Machine-learning estimates, not calculations

| Compound | Symmetry | System | Functional | Remark | Result |
|---|---|---|---|---|---|
| monoclinic ZrO₂ | P2₁/c, no. 14 | gallium-tungsten pair (Ga_Zr–W_Zr) | estimated HSE | shallow levels aren't counted | (2+/+) charge transition level above the VBM 0.41 eV |
| 4H-SiC | - | carbon-copper pair (C_Si–Cuᵢ) | estimated HSE | shallow levels aren't counted | acceptor ionization energy (0/-) 2.71 eV |
| wurtzite GaN | - | arsenic-oxygen pair (As_N–Oᵢ) | surrogate HSE | shallow levels aren't counted | (0/2-) charge transition level above the VBM 2.55 eV |
| wurtzite AlN | P63mc | Li on Al's site next to interstitial N | surrogate HSE | shallow levels aren't counted | (2+/+) charge transition level above the VBM 0.89 eV |
| beta-Ga₂O₃ | - | nitrogen-nickel pair (N_O–Ni_Ga) | surrogate HSE | shallow levels aren't counted | (-/2-) charge transition level above the VBM 3.12 eV |
| HfZrO4 | Pc | Cu on Hf's site next to Re on Zr's site, an ordered alloy | estimated HSE | shallow levels aren't counted | (5-/6-) charge transition level above the VBM 5.48 eV |
| InGaZnO4 | P2/m | Fe on Zn's site next to Ga on Zn's site, an ordered alloy | ML-predicted HSE | shallow levels aren't counted | (2+/+) charge transition level above the VBM 1.76 eV |
| beta-Si3N4 | P63/m | Ga on Si's site next to interstitial Li | surrogate HSE | shallow levels aren't counted | (0/2-) charge transition level above the VBM 5.2 eV |
| cubic Y₂O₃ | Ia-3, no. 206 | antimony-hydrogen pair (Sb_Y–Hᵢ) | estimated HSE | shallow levels aren't counted | (3+/+) charge transition level above the VBM 2.65 eV |
| monoclinic HfO₂ | - | cadmium-oxygen pair (Cd_Hf–Oᵢ) | ML-HSE | shallow levels aren't counted | (-/2-) charge transition level above the VBM 1.66 eV |
| α-quartz SiO₂ | P3₂21, no. 154 | rhenium-lithium pair (Re_Si–Liᵢ) | ML-predicted HSE | shallow levels aren't counted | (-/2-) charge transition level above the VBM 7.59 eV |
| antiferrodistortive SrTiO₃ | - | aluminum-copper pair (Al_Sr–Cu_Sr) | ML-HSE | shallow levels aren't counted | (2+/+) charge transition level above the VBM 0.54 eV |
| periclase (MgO) | - | tellurium-chromium pair (Te_O–Crᵢ) | ML-estimated HSE | shallow levels aren't counted | (3+/2+) charge transition level above the VBM 1.86 eV |
| wurtzite ZnO | P63mc | Cu on Zn's site next to interstitial F | ML-predicted HSE | shallow levels aren't counted | (+/0) charge transition level above the VBM 0.19 eV |
| h-BN | P6₃/mmc, no. 194 | silver-carbon pair (Ag_B–C_B) | ML-predicted HSE | shallow levels aren't counted | acceptor ionization energy (0/-) 2.08 eV |
| rutile TiO₂ | P4₂/mnm, no. 136 | chlorine-niobium pair (Cl_O–Nb_Ti) | surrogate HSE | shallow levels aren't counted | (2+/+) charge transition level above the VBM 3.08 eV |
| zinc-blende InP | - | chlorine-nitrogen pair (Clᵢ–Nᵢ) | estimated HSE | shallow levels aren't counted | (+/0) charge transition level above the VBM 0.31 eV |
| cubic Sc2O3 | Ia-3 | P on Sc's site next to a vacancy of Sc | ML-HSE | shallow levels aren't counted | (3-/5-) charge transition level above the VBM 5.58 eV |
| bixbyite In2O3 | Ia-3 | P on In's site next to a vacancy of O | ML-predicted HSE | shallow levels aren't counted | (4+/2+) charge transition level above the VBM 1.85 eV |
| diamond (C) | - | titanium-fluorine pair (Ti_C–Fᵢ) | ML-HSE | shallow levels aren't counted | (+/0) charge transition level above the VBM 0 eV |